# Approximate values from a learned model (not calculations)

We ran ML-r2SCAN+U on Y2Mn3CrAs2O13 (P-1) and found that its predicted direct band gap is 1.61 eV.
We ran ML-HSE on Sr4As2Te (C2/m) and found that its predicted direct band gap is 1.44 eV.